Estimates from a network trained on simulations for real and hypothetical materials

Task: estimate the ML-DFT-HSE06 result for HgCs2Ge (Cmcm).
Answer: predicted band gap 0.71 eV